Estimated by a model fitted to DFT

Within ML-predicted r2SCAN+rVV10, R3̄m RbHoO₂(0001)/I4₁/amd LuVO₄(100) is found to have an ideal work of separation of 0.41 J/m^2. Within ML-predicted r2SCAN+rVV10, SnO2-terminated BaSnO₃(001) (cubic perovskite structure) with a V(110) overlayer (remark: this method failed a lab check: a work of adhesion's change between two substrates) is found to have an ideal work of separation of 4.26 J/m^2. Within ML-predicted r2SCAN+rVV10, Pa3̄ RuS₂(100)/F4̄3m GaP(100) is found to have an ideal work of separation of 1.51 J/m^2. Within ML-predicted r2SCAN+rVV10, Fm3̄m HfC(100)/Pm3̄m KHgF₃(100) (remark: this method failed a lab check: work of separation) is found to have an ideal work of separation of 2.43 J/m^2. Within ML-predicted r2SCAN+rVV10, Pnma TiSi(001)/Immm Rb₂PtS₂(011) (remark: this method failed a lab check: work of separation) is found to have an ideal work of separation of 0.69 J/m^2. Within ML-predicted r2SCAN+rVV10, P2/c YTaO₄(001)/P3̄m1 CaMg₂As₂(0001) is found to have an ideal work of separation of 1.25 J/m^2. Within ML-predicted r2SCAN+rVV10, Fd-3m LiGa(110) on P63/mmc Co(0001) is found to have an ideal work of separation of 2.89 J/m^2. P6₃/mmc Hf(0001)/I4/mcm TiSb₂(112) was studied in ML-predicted r2SCAN+rVV10, where its ideal work of separation equals 3.29 J/m^2. Within ML-predicted r2SCAN+rVV10, P6/mmm YGa₂(0001)/P2₁/c MoO₂(010) is found to have an ideal work of separation of 3 J/m^2. P6₃/mmc Sm(0001)/I4/mmm TiGa₃(101) was studied in ML-predicted r2SCAN+rVV10, where its ideal work of separation equals 2.79 J/m^2. Within ML-predicted r2SCAN+rVV10, NbSi₂(112̄1) (C40 structure) with an Ag(111) overlayer (remark: this method has passed no lab check, and failed one on pairs that react) is found to have an ideal work of separation of 2.21 J/m^2. P3̄m1 Ni₂In₃(0001)/F4̄3m CdSe(111)A was studied in ML-predicted r2SCAN+rVV10 (remark: this method failed a lab check: work of separation), where its ideal work of separation equals 1.54 J/m^2. Within ML-predicted r2SCAN+rVV10, ThO₂(110) (fluorite structure) with a Zn(0001) overlayer (remark: this method failed a lab check: a work of adhesion's change between two substrates) is found to have an ideal work of separation of 0.83 J/m^2. Within ML-predicted r2SCAN+rVV10, I4̄ Ni₃P(100)/Cmcm NiB(010) is found to have an ideal work of separation of 3.2 J/m^2. Cmcm ScGe2(010) on P63/mmc Nb2AlC(0001) was studied in ML-predicted r2SCAN+rVV10, where its ideal work of separation equals 4.6 J/m^2. Pbcn W₂C(111)/P4/mmm NbIr(100) was studied in ML-predicted r2SCAN+rVV10, where its ideal work of separation equals 5.2 J/m^2. Within ML-predicted r2SCAN+rVV10, Pm3̄m YMg(110)/I4̄2d ZnSnSb₂(110) (remark: this method failed a lab check: work of separation) is found to have an ideal work of separation of 1.91 J/m^2. Within ML-predicted r2SCAN+rVV10, Pm3̄m YbHg(110)/Pm3̄m VTc(111) is found to have an ideal work of separation of 2.79 J/m^2. Within ML-predicted r2SCAN+rVV10, Na₂O(111) (antifluorite structure) with an In(101) overlayer (remark: this method failed a lab check: a work of adhesion's change between two substrates) is found to have an ideal work of separation of 0.59 J/m^2. Within ML-predicted r2SCAN+rVV10, Im3̄m Ta(110)/P6₃/mmc LaSeF(101̄2) (remark: this method failed a lab check: work of separation) is found to have an ideal work of separation of 1.81 J/m^2. Pm3̄m BaZrO₃(110)/P4mm BaTiO₃(210) was studied in ML-predicted r2SCAN+rVV10, where its ideal work of separation equals 1.54 J/m^2. Within ML-predicted r2SCAN+rVV10, Im-3m Na(100) on Pnma Cr3C(001) is found to have an ideal work of separation of 1.33 J/m^2. Pm3̄n Mo₃Ge(100)/Pnma Sr₃SiO(010) was studied in ML-predicted r2SCAN+rVV10 (remark: this method failed a lab check: work of separation), where its ideal work of separation equals 1.92 J/m^2. I4/mmm Y2BiO2(103) on F-43m ZnSe(110) was studied in ML-predicted r2SCAN+rVV10 (remark: this method failed a lab check: work of separation), where its ideal work of separation equals 0.64 J/m^2.